Neural-network predictions for real and hypothetical materials (not calculations)

ML-r2SCAN meta-GGA predicts that Zn₄Pd₃Mn (space group Immm) has a vm of 2.5 km s⁻¹.
ML-r2SCAN meta-GGA predicts that Hf6CrIn2 (space group P-3m1) has a vm of 2.3 km s⁻¹.
ML-r2SCAN meta-GGA predicts that GaAg₅Li₂ (space group Pbam) has a vm of 2.0 km s⁻¹.
ML-r2SCAN meta-GGA predicts that AuNi₂InAl₈ (space group Pmmn) has a vm of 3.6 km s⁻¹.
ML-r2SCAN meta-GGA predicts that Tm2InFe8Co3GeB3 (space group I4/mmm) has a vm of 3.2 km s⁻¹.
ML-r2SCAN+U predicts that FeCr₄AcO₉ (space group Pnma) has a vm of 4.2 km s⁻¹.
ML-r2SCAN+rVV10 gives MgCa₃Br₈ (space group P2/c) a vm of 1.9 km s⁻¹.
ML-r2SCAN+rVV10 gives H4C3N3 (space group P21) a vm of 2.4 km s⁻¹.
ML-r2SCAN+U gives Cu₃La₂SrO₇ (space group Pbam) a vm of 3.4 km s⁻¹.
ML-r2SCAN meta-GGA predicts that Na₁₄In₂Si₇SnO₂₅ (space group Pnnm) has a vm of 4.0 km s⁻¹.
ML-r2SCAN+U gives Ta₂FeNiO₈ (space group P1̄) a vm of 3.7 km s⁻¹.
ML-r2SCAN meta-GGA gives Nb4VSn2IrRh4Pb2 (space group P-3m1) a vm of 2.7 km s⁻¹.